Machine-learning estimates, not calculations

[surrogate HSE06] wurtzite AlN, Si_Al substitutional defect in the first coordination shell of K at a site normally held by Al: binding energy, neutral complex from neutral partners = 5.02 eV
[estimated HSE06] sphalerite ZnTe, C_i defect as a nearest neighbour of Mn on the Zn sublattice: energy lowering upon pairing, Mn_Zn(0) + C_i(-1) → Mn_Zn–C_i(-1) = 0.75 eV